Machine-learning estimates

Within ML-r2SCAN, a Nb5Te4 contact to InP(110) is found to have an interface energy per unit area of 0.51 J m⁻².
Within ML-r2SCAN, the (01-11) CuBiSe2 surface (space group P3m1, trigonal) is found to have a γ_surf of 0.28 J m⁻².
Within ML-HSE06 + SOC, a GaAs/In0.25Ga0.75P heterostructure, pseudomorphic on AlAs(110) (remark: this method failed a lab check) is found to have a band offset VBM(GaAs) − VBM(In0.25Ga0.75P) of 0.39 eV.
Within ML-r2SCAN, the (011) surface of LaSc2Pd (space group Cmcm) is found to have a work function of 3.03 eV.
Within ML-HSE06 + SOC, an In0.8125Al0.1875As0.5625P0.4375/Hg0.25Cd0.75S heterostructure, pseudomorphic on InP(001) (remark: this method failed a lab check) is found to have a band offset VBM(In0.8125Al0.1875As0.5625P0.4375) − VBM(Hg0.25Cd0.75S) of 0.85 eV.
Within ML-HSE06, Te vacancy in SrLaAgSe2Te (space group Cmcm) (remark: further charges may be stable) is found to have a trap level Et − Ev (0/+1) of 0.82 eV.
the (101) K3Ta(O2)4 surface (space group I-42m, tetragonal) was studied in ML-r2SCAN, where its ionization energy equals 4.01 eV.
Within ML-r2SCAN with HSE06 band edges, a TaPd3 contact to GaAs(001) (remark: this method failed a lab check) is found to have an electron injection barrier of 0.64 eV.
The (023) surface of CoZr2O5 (space group Cmcm) was studied in ML-r2SCAN+U+rVV10, where its γ_surf equals 1.12 J m⁻².
SbPO4 (space group P212121, orthorhombic) (T/K = 300) was studied in ML-r2SCAN, where its κL (isotopically pure) equals 1.56 W/m·K.
the FeAl3Si2(110)/PbS(111) contact was studied in ML-r2SCAN+rVV10 with HSE06 band edges (remark: this method failed a lab check), where its electron injection barrier equals -0.20 eV.
Sr on Ag's site in AgInS2 (space group I-42d) (in the growth that favours it most) was studied in ML-r2SCAN with HSE06 band edges (remark: further charges may be stable), where its formation energy with the Fermi level at midgap equals 0.84 eV.
Within an ML model of the study of a defect (r2SCAN, against HSE06's band edges), an interstitial Ni atom (Ni_i) in Cu6Zn3Sn3Se4S8 (space group Cm, monoclinic) (remark: further charges may be stable) is found to have a defect formation energy at mid-gap under the most favorable growth conditions of 1.62 eV.
Within ML-r2SCAN with HSE06's shift, a-In31.8Si3.8W2.3O62.1 (remark: a learned potential made the glass; this method failed a lab check) is found to have an estimated band gap energy by the Tauc method of 2.75 eV.
Within ML-r2SCAN, the (11-20) surface of Ca4AlInTe5O (space group R3m) is found to have an energy of hydrogen adsorption with the regularized-restored SCAN (r²SCAN) functional of -0.14 eV.
Within ML-r2SCAN, Sr2LaIrO6 (space group R3m, rhombohedral) is found to have a compression modulus of 123 GPa.
Na(H2SeO3)(HSeO3) (space group Pc, monoclinic) was studied in ML-r2SCAN (remark: without LO-TO splitting), where its highest optical phonon frequency at Γ equals 3061 1/cm.
Si3Ta on amorphous Al2O3 was studied in ML-r2SCAN (remark: a learned potential made the glass; this method failed a lab check), where its metal gate effective work function equals 4.13 eV.
ScCu2Ag10Au14 (space group R32) was studied in ML-r2SCAN, where its estimated band gap equals 0.00 eV.
a bilayer of PdBr2 was studied in ML-r2SCAN+rVV10 (remark: this method failed a lab check), where its work of adhesion (Wad) equals 0.262 J m⁻².
Within ML-r2SCAN+rVV10, a bilayer of VOBr2 (remark: this method failed a lab check) is found to have a work of adhesion (Wad) of 0.235 J m⁻².
Sc5Hf5Ge6 (space group Amm2) was studied in ML-r2SCAN+rVV10, where its formation energy equals -0.83 eV atom⁻¹.
Within ML-r2SCAN+rVV10, Mg3Sb3PdCl5O8 (space group R3, rhombohedral) is found to have an electron effective mass m* of 7.0 m0.
Within ML-r2SCAN, a MgPd contact to CdTe(001) is found to have an interface energy per unit area of 0.41 J m⁻².
Within ML-r2SCAN+rVV10, C4H8Br2ZnN2O4 (space group C2/c, monoclinic) is found to have a hole mass of 5.9 m0.
Within ML-r2SCAN, a-Zr10.9Lu10.9Hf9.1Ti4.2O64.9 (remark: a learned potential made the glass) is found to have a static relative permittivity εr of 19.9.
the (10-11) Pd2Al surface (space group P-3m1, trigonal) was studied in ML-r2SCAN+rVV10, where its work function equals 4.67 eV.
Within ML-r2SCAN, Ti in dilute solid solution in Zn (space group Fm-3m, cubic) is found to have an impurity solution energy relative to its pure element of -0.43 eV.
SrCu2V2O8 (space group P4mm, tetragonal) (T/K = 300) was studied in ML-r2SCAN, where its κL (isotopically pure) equals 2.10 W/m·K.
MgMnN2 (space group I-42d, tetragonal) was studied in ML-r2SCAN, where its shear elastic modulus equals 55 GPa.
Within ML-r2SCAN, the (110) Al2SeS2 surface (space group I41md, tetragonal) (from the bulk band edges) is found to have an ionization energy of 6.13 eV.
Within ML-r2SCAN+D4, the (11-23) Na4In3AsS8 surface (space group R-3m, rhombohedral) is found to have an ionization energy of 5.17 eV.